Machine-learning estimates for known or invented materials (not first-principles results):

With ML-r2SCAN meta-GGA, we obtain for Au2OsAl in P4/mmm a predicted band gap E$_g$ of 0.00 eV.